Surrogate-model predictions

compound	method	remark	interfacial work of separation [J m⁻²]
Pnma IrSi(101) on P63/mmc Er(0001)	surrogate r²SCAN+rVV10	-	3.79
Pt(001) on BaSO4(100) (baryte structure)	surrogate r²SCAN+rVV10	this method failed a lab check: a work of adhesion's change between two substrates	0.53